Estimated by a model fitted to DFT

{"formula": "theta-Al2O3", "sg": "C2/m", "case": "Cd on Al's site next to Si on Al's site", "xc": "ML-predicted HSE06", "remark": "shallow levels aren't counted", "(0/-2) level measured from the valence band maximum [eV]": 6.48}
{"formula": "CaF2", "case": "Pt(i) in charge state 0, fluorite-type", "xc": "estimated r2SCAN", "hopping barrier for long-range diffusion [eV]": 1.06}